Calculated results with some random noise added

- Ga2O3 in C2/m, S_O with a neighbouring V_O in charge state 0, β-phase: approximate HSE06 long-range migration barrier (along [0 1 0]) 3.99 eV
- θ-Al2O3, V_Al defect in the first coordination shell of a single Si atom replacing Al: approximate HSE06 (remark: the host may rearrange around Si_Al–v_Al(0)) neutral binding energy 5.8 eV
- 4H-SiC, complex of Al on the Si site and interstitial O: approximate HSE06 thermodynamic charge transition level (-1/-3) from the valence band 2.9 eV
- Si-I, Li at an interstitial site with one In atom in place of a host Si atom as its nearest neighbour: approximate HSE06 binding energy (positive if they attract) (In_Si(-1) + Li_i(+1) → In_Si–Li_i(0)) 0.6 eV
- wurtzite GaN, vacancy on the Ga sublattice adjacent to the C-on-Ga substitution: approximate HSE06 complex binding energy for total charge 0 1.62 eV
- A-type La2O3, N on O's site next to a vacancy of O: approximate HSE06 (remark: a level of N_O–v_O may be missing) binding energy of the pair in charge state 0 0.07 eV
- α-quartz SiO2, Hf in place of one Si atom beside C substituting for O: approximate HSE06 (remark: C_O–Hf_Si(-1) has rearranged away from the named sites) energy of the 0/-1 transition above the valence band top 4.26 eV
- monoclinic ZrO2 in P21/c, Hf on the Zr site paired with the Zr vacancy: approximate HSE06 (remark: the host may rearrange around Hf_Zr–v_Zr(-1); Hf_Zr–v_Zr can rearrange into a lower defect; the host may rearrange around v_Zr(-1); v_Zr can rearrange into a lower defect) binding energy of the pair in charge state -1 0.1 eV